# ML estimates for materials that may not exist (not calculations)

P6/mmm ThNi2(10-10) on F-43m GaAs(110) | ML-r²SCAN+rVV10 with HSE06 band edges (remark: this method failed a lab check) | electron barrier 0.66 eV
hexagonal WC(10-10)/tetragonal LaOF(001) contact | ML-r²SCAN+rVV10 with HSE06 band edges (remark: this method failed a lab check) | electron barrier 3.89 eV
tetragonal MoSi₂(001)/cubic BaF₂(111) contact | ML-r²SCAN+rVV10 with HSE06 band edges (remark: this method failed a lab check) | electron barrier 2.64 eV
cubic CoSi₂(110)/cubic BAs(110) contact | ML-r²SCAN+rVV10 with HSE06 band edges (remark: this method failed a lab check) | electron barrier 1.32 eV
GdFeO3-type SrRuO₃(101)/t-HfO₂(001) contact, lattice match 2 | ML-r²SCAN+rVV10 with HSE06 band edges (remark: this method failed a lab check) | electron barrier 2.63 eV
3C-Ag(100)/orthorhombic CaTiO₃(001) contact | ML-r²SCAN+rVV10 with HSE06 band edges (remark: this method failed a lab check) | electron barrier 0.35 eV
cubic V₃Sn(100)/monoclinic AlGa₃N₄(010) [wurtzite (11-20)] contact | ML-r²SCAN+rVV10 with HSE06 band edges (remark: this method failed a lab check) | electron barrier 1.25 eV
CaF2-type NiSi₂(110)/cubic SrTiO₃(100) contact | ML-r²SCAN+rVV10 with HSE06 band edges (remark: this method failed a lab check) | electron barrier 0.35 eV